Within ML-r2SCAN meta-GGA, an isolated Nb impurity in body-centered tetragonal In is found to have a heat of solution from its element of 1.20 eV.
Within ML-r2SCAN meta-GGA, an isolated Ir impurity in hexagonal Hf (P63/mmc, hexagonal) is found to have a heat of solution from its element of -0.38 eV.
Within ML-r2SCAN meta-GGA, a dilute W solute in Pd (Fm-3m) is found to have a heat of solution from its element of -0.84 eV.
An isolated Mg impurity in Pt was studied in ML-r2SCAN meta-GGA, where its heat of solution from its element equals -2.61 eV.